Estimates, from a fitted model

# ML-estimated fusion temperature [K]; ML-estimated volume per atom [Å³]; ML-estimated formation enthalpy [eV atom⁻¹]; ML-estimated bulk modulus B [GPa]
SrW4O13: 1420, 13.4, -2.35, 106
InClO [No. 14]: 1344, 19.1, -1.70, 39.3
Y8Sb2S15: 1566, 23, -1.90, 62
Rb₂Ge(PSe₃)₂: 771, 30, -0.62, 16.1
Gd₂.₉₆Nd₀.₀₄Ga₅O₁₂: 2034, 11.9, -2.88, 173
ZrSi₃O₈: 1790, 12.8, -3.29, 127
Al₂FeSe₄: 1433, 23, -0.89, 40.6
SiAl₂Te₅: 1004, 32, -0.46, 23.0
BaY₂ZnS₅: 1705, 23, -2.13, 66
Mg₂VBiO₆: 1349, 12.9, -2.43, 79
K₃TbF₆: 1297, 18.7, -3.56, 34.6
ZrSiSn: 1696, 19.6, -0.65, 111
Sc₁₁Pd₄Al₉: 1536, 18.8, -0.73, 95
SbF₅ (antimony pentafluoride): 374, 15.1, -2.26, 14.2
PrBO3: 1829, 12.1, -3.40, 120
HfC₀.₉₀₂₄N₀.₀₃₇₆: 4019, 12.7, -1.12, 246